Machine-learning estimates, not calculations

{"formula": "anatase TiO2", "case": "Ru interstitial [+1]", "xc": "ML-estimated r2SCAN", "kinetic barrier to long-range diffusion [eV]": 1.26}
{"formula": "GaN", "sg": "P63mc", "case": "vacancy-assisted Re on Ga sites (with V_Ga), q = +1, wurtzite", "xc": "estimated r2SCAN", "migration energy [eV]": 2.82}
{"formula": "fluorite CaF2", "case": "As interstitial carrying total charge +5", "xc": "ML-estimated r2SCAN", "energy barrier for diffusion (excluding formation) [eV]": 2.72}
{"formula": "Ga2O3", "sg": "C2/m", "case": "interstitial Cr atoms [0], β-phase", "xc": "estimated r2SCAN", "hopping barrier for long-range diffusion [eV]": 0.3}
{"formula": "θ-Al2O3", "case": "+1 state of Mo atom at an interstitial site", "xc": "ML-estimated r2SCAN", "activation energy for migration [eV]": 0.54}
{"formula": "Ni", "sg": "Fm-3m", "case": "substitutional O on the Ni sublattice diffusing with a Ni vacancy, fcc", "xc": "estimated r2SCAN", "migration enthalpy [eV]": 1.11}
{"formula": "AlAs", "sg": "F-43m", "case": "Ru atom at an interstitial site [+4], zinc-blende", "xc": "ML-estimated r2SCAN", "kinetic barrier to long-range diffusion [eV]": 1.83}
{"formula": "Si3N4", "sg": "P63/m", "case": "diffusing He interstitials in the +2 charge state, β-phase", "xc": "ML-estimated r2SCAN", "diffusion barrier [eV]": 0.28}
{"formula": "GaAs", "sg": "F-43m", "case": "Nb(Ga) diffusing via V(Ga) in the -1 charge state, zinc-blende", "xc": "ML-estimated HSE06", "energy barrier for diffusion (excluding formation) [eV]": 2.11}
{"formula": "ZrSiO4", "sg": "I41/amd", "case": "diffusing C interstitials carrying total charge -2, zircon-type", "xc": "ML-predicted r2SCAN", "migration barrier [eV]": 1.48}
{"formula": "CdTe", "sg": "F-43m", "case": "Sb interstitial, q = +2, zinc-blende", "xc": "ML-r2SCAN", "migration barrier [eV]": 0.93}
{"formula": "ZrO2", "case": "diffusing Mn interstitials in the 0 charge state, tetragonal", "xc": "ML-r2SCAN", "kinetic barrier to long-range diffusion [eV]": 1.61}
{"formula": "LiTaO3", "sg": "R3c", "case": "Hf_i in the +4 charge state, rhombohedral", "xc": "ML-predicted r2SCAN", "long-range migration barrier [eV]": 3.33}
{"formula": "GaP", "case": "Ca interstitial [+2], zinc-blende", "xc": "ML-predicted r2SCAN", "rate-limiting migration barrier [eV]": 1.45}
{"formula": "Si", "sg": "Fd-3m", "case": "La atom at an interstitial site carrying total charge +1, diamond-cubic", "xc": "ML-estimated r2SCAN", "kinetic barrier to long-range diffusion [eV]": 1.41}
{"formula": "ZnTe", "case": "C interstitial in the 0 charge state, zinc-blende", "xc": "ML-r2SCAN", "activation energy for migration [eV]": 0.71}
{"formula": "SiC", "sg": "P63mc", "case": "Ba(Si) diffusing via V(Si) with charge +2, 4H", "xc": "estimated HSE06", "migration barrier [eV]": 5.46}
{"formula": "TiN", "case": "Cl_Ti bound to a nearest-neighbour Ti vacancy, rock-salt", "xc": "ML-predicted r2SCAN", "kinetic barrier to long-range diffusion [eV]": 3.85}
{"formula": "LaAlO3", "sg": "R-3c", "case": "S migration by the interstitial mechanism, rhombohedral, charge 0", "xc": "ML-estimated r2SCAN", "kinetic barrier to long-range diffusion [eV]": 1.25}
{"formula": "InGaAs2", "sg": "P-4m2", "case": "diffusing Sn interstitials in charge state 0, ordered zinc-blende", "xc": "ML-predicted HSE06", "diffusion barrier [eV]": 0.62}